# Machine-learning estimates for real and hypothetical materials

RbNaLi$_6$Ti$_4$O$_{12}$ [No. 12] by ML-r²SCAN → predicted band gap E$_g$ 3.43 eV
Ni$_3$P [No. 59] by ML-r²SCAN → predicted band gap E$_g$ 0.00 eV
NbBi2Mo4C4 [P4/m] by ML-r²SCAN → predicted band gap E$_g$ 0.00 eV
CaTiMo2O8 [I-4] by ML-r2SCAN+U → predicted band gap E$_g$ 1.22 eV